Predictions of a model fitted to DFT for possibly hypothetical materials (not calculations)

Crystal, Space group, System, Method, Remark, Result
Zn16.6Hf13.8La10.1O59.4 glass, -, -, ML-r²SCAN with HSE06's shift, a learned potential made the glass; this method failed a lab check, predicted optical band gap E_g from the Tauc plot 4.50 eV
Ni3Cr/amorphous Al2O3 stack, -, -, ML-r2SCAN, a learned potential made the glass; this method failed a lab check, gate electrode EWF 4.42 eV
cubic Mg3VSe4, Pm-3m, "Mg(i) diffusion, ion charge: 3, path: the easiest", ML-HSE06 on a learned potential's paths, -, diffusion energy barrier 0.53 eV
non-crystalline SiO2-doped WO3 (21 mol% SiO2), -, -, ML-r²SCAN+rVV10, a learned potential made the glass, formation energy -2.33 eV atom⁻¹